Estimated by a model fitted to DFT

Q: What does estimated r2SCAN+rVV10 give for SrTl(110) deposited on Co2Si(001)?
A: The work of separation is 2.16 J/m².

Q: What does estimated r2SCAN+rVV10 give for Os(0001) deposited on Sr2NI(0001) (remark: this method failed a lab check: work of separation)?
A: The work of separation is 0.41 J/m².

Task: estimate the estimated r2SCAN+rVV10 result for P-6m2 TaN(10-11) on Pm-3m RuAl(111).
Answer: work of separation 4.8 J/m²

Q: What does estimated r2SCAN+rVV10 give for I4/m Nb5Te4(100) on Pnnm Zr2Se(110)?
A: The work of separation is 1.13 J/m².

Task: estimate the estimated r2SCAN+rVV10 result for I-42d AgInSe2(110) on P-3m1 MgI2(0001).
Answer: work of separation 0.16 J/m²

Q: What does estimated r2SCAN+rVV10 give for Ir4Si5(001) deposited on LaH2(111)?
A: The work of separation is 2.49 J/m².

Q: What does estimated r2SCAN+rVV10 give for PtGe2(110) deposited on TiN(100)?
A: The work of separation is 1.14 J/m².

Q: What does estimated r2SCAN+rVV10 give for Zr3Al3C5(0001) deposited on Nb21S8(100)?
A: The work of separation is 2.72 J/m².

Q: What does estimated r2SCAN+rVV10 give for CuSe2(101) deposited on PtGeSe(010) (remark: this method failed a lab check: work of separation)?
A: The work of separation is 0.67 J/m².

Task: estimate the estimated r2SCAN+rVV10 result for Ru(0001) deposited on hexagonal Co(0001).
Answer: work of separation 4.68 J/m²

Task: estimate the estimated r2SCAN+rVV10 result for P63/mmc Sr(10-11) on Pm-3m RuAl(110).
Answer: work of separation 2.23 J/m²

Task: estimate the estimated r2SCAN+rVV10 result for HoHg(100) deposited on InTe(111).
Answer: work of separation 2.5 J/m²

Task: estimate the estimated r2SCAN+rVV10 result for Pd3Sn(111) deposited on monoclinic MoO2(100).
Answer: work of separation 1.41 J/m²

Task: estimate the estimated r2SCAN+rVV10 result for ScSe(100) deposited on hexagonal Si3N4(10-10) (remark: this method failed a lab check: work of separation).
Answer: work of separation 2.46 J/m²

Q: What does estimated r2SCAN+rVV10 give for RuAl(110) deposited on Ti-terminated Ti2SnC(0001) (211 MAX structure) (remark: this method has passed no lab check, and failed one on pairs that react)?
A: The work of separation is 4.88 J/m².

Q: What does estimated r2SCAN+rVV10 give for Pbcn Rh2S3(010) on Fm-3m BaF2(110)?
A: The work of separation is 0.4 J/m².

Q: What does estimated r2SCAN+rVV10 give for Pb(110) deposited on RbIO3(11-20) (remark: this method failed a lab check: work of separation)?
A: The work of separation is 0.38 J/m².

Task: estimate the estimated r2SCAN+rVV10 result for TiN(001) deposited on Ti-terminated Ti5Si3(0001) (Mn5Si3 structure) (remark: this method has passed no lab check, and failed one on pairs that react).
Answer: work of separation 2.24 J/m²

Task: estimate the estimated r2SCAN+rVV10 result for ScPtSb(110) deposited on NaCl(110).
Answer: work of separation 0.51 J/m²

Q: What does estimated r2SCAN+rVV10 give for B(10-11) deposited on CsCuO(110)?
A: The work of separation is 0.54 J/m².

Q: What does estimated r2SCAN+rVV10 give for YbIn(111) deposited on CoGa3(001)?
A: The work of separation is 2.48 J/m².

Task: estimate the estimated r2SCAN+rVV10 result for Tl(10-11) deposited on SrGa4(112).
Answer: work of separation 0.93 J/m²

Q: What does estimated r2SCAN+rVV10 give for Sc5Si3(10-10) deposited on PtSe2(0001)?
A: The work of separation is 1.91 J/m².

Q: What does estimated r2SCAN+rVV10 give for YSi(111) deposited on PtSn(10-10)?
A: The work of separation is 1.7 J/m².